Machine-learning estimates, not calculations

monoclinic HfO2, Lu on Hf's site next to interstitial N; ML-HSE06; binding energy with the Fermi level at mid-gap -0.04 eV